{"formula": "PbAs2F12 bilayer", "xc": "ML-r²SCAN+rVV10", "remark": "this method failed a lab check", "energy per unit area required to separate the layers [J/m2]": 0.277}
{"formula": "Pd3Pb2Te2 bilayer", "xc": "ML-r²SCAN+rVV10", "remark": "this method failed a lab check", "energy per unit area required to separate the layers [J/m2]": 0.572}
{"formula": "bilayer ZrTeSe", "xc": "ML-r²SCAN+rVV10", "remark": "this method failed a lab check", "energy per unit area required to separate the layers [J/m2]": 0.295}
{"formula": "bilayer SnP", "xc": "ML-r²SCAN+rVV10", "remark": "this method failed a lab check", "energy per unit area required to separate the layers [J/m2]": 0.364}
{"formula": "bilayer NbTe2", "xc": "ML-r²SCAN+rVV10", "remark": "this method failed a lab check", "energy per unit area required to separate the layers [J/m2]": 0.452}
{"formula": "Ni4Co2PdSe12 bilayer", "xc": "ML-r²SCAN+rVV10", "remark": "this method failed a lab check", "energy per unit area required to separate the layers [J/m2]": 0.564}
{"formula": "NbHfTe5 bilayer", "xc": "ML-r²SCAN+rVV10", "remark": "this method failed a lab check", "energy per unit area required to separate the layers [J/m2]": 0.366}
{"formula": "Mg3Ge4O10(OH)2 bilayer", "xc": "ML-r²SCAN+rVV10", "remark": "this method failed a lab check", "energy per unit area required to separate the layers [J/m2]": 0.316}
{"formula": "ThTe2 bilayer", "xc": "ML-r²SCAN+rVV10", "remark": "this method failed a lab check", "energy per unit area required to separate the layers [J/m2]": 0.255}
{"formula": "bilayer InGeTe", "xc": "ML-r²SCAN+rVV10", "remark": "this method failed a lab check", "energy per unit area required to separate the layers [J/m2]": 0.253}
{"formula": "LuAgP2Se6 bilayer", "xc": "ML-r²SCAN+rVV10", "remark": "this method failed a lab check", "energy per unit area required to separate the layers [J/m2]": 0.256}
{"formula": "Au2S bilayer", "xc": "ML-r²SCAN+rVV10", "remark": "this method failed a lab check", "energy per unit area required to separate the layers [J/m2]": 0.357}
{"formula": "VGaS4 bilayer", "xc": "ML-r²SCAN+rVV10", "remark": "this method failed a lab check", "energy per unit area required to separate the layers [J/m2]": 0.268}
{"formula": "AgAlP2Se6 bilayer", "xc": "ML-r²SCAN+rVV10", "remark": "this method failed a lab check", "energy per unit area required to separate the layers [J/m2]": 0.257}
{"formula": "FeI2 bilayer", "xc": "ML-r²SCAN+rVV10", "remark": "this method failed a lab check", "energy per unit area required to separate the layers [J/m2]": 0.216}
{"formula": "TaReTe4 bilayer", "xc": "ML-r²SCAN+rVV10", "remark": "this method failed a lab check", "energy per unit area required to separate the layers [J/m2]": 0.347}